formula  space group  system  method  remark  result
NaNbO3/SrTiO3, coherently strained to (001)-oriented CaTiO3  -  -  an ML model of a dielectric-dependent hybrid + spin-orbit coupling  this method failed a lab check  valence band step from SrTiO3 to NaNbO3 -0.42 eV
C20H18N2O2S2  P-1  -  ML-r2SCAN+rVV10  -  modulus of rigidity 5.3 GPa
P4/mbm Mo3B2(100) on P42/mnm HgH2(101)  -  -  ML-r2SCAN+rVV10 with HSE06 band edges  this method failed a lab check  electron injection barrier 0.19 eV
Ca4SiTe2  I-42d  -  ML-HSE  -  ε∞ 8.6
Na2NiF6  Pnnm  (101) surface  ML-r²SCAN  -  VBM depth below vacuum 8.67 eV
Cs3KMgSe4  P1  -  ML-DD-r2SCANH with spin-orbit coupling  -  predicted VBM–CBM gap 3.51 eV
crystalline TaZr/amorphous ZrO2  -  -  ML-r²SCAN  a learned potential made the glass  work per unit area to separate the interface without relaxation 4.05 J/m2
Ti2B5  R-3m  -  ML-r²SCAN  -  predicted VBM–CBM gap 0.00 eV
amorphous Si38Zr37Nb25 oxide  -  -  ML-r2SCAN with HSE06's shift  a learned potential made the glass; this method failed a lab check  predicted Eg (Tauc) 4.62 eV
Mg13Ir2  P-1  -  ML-r²SCAN  -  bulk modulus K 50.8 GPa
LiGe3SbTe5  R3m  -  ML-r²SCAN  -  predicted VBM–CBM gap 0.85 eV
Ta5Si3 contact on H-terminated diamond(100)  -  -  ML-r2SCAN with HSE06 band edges  this method failed a lab check  electron injection barrier 4.91 eV
YGa2 on AlGaN2(10-10)  -  -  ML-r2SCAN with HSE06 band edges  this method failed a lab check  electron injection barrier 1.74 eV
amorphous Ti19Si14.3O66.7  -  -  ML-r²SCAN  a learned potential made the glass  εs 11.2
NaTbSe2  R-3m  at 300 K  ML-r2SCAN+rVV10  -  isotopically pure lattice thermal conductivity 3.8 W/mK
HfUSe3  Ama2  -  ML-GGA-PBEsol  -  modulus of rigidity 39.0 GPa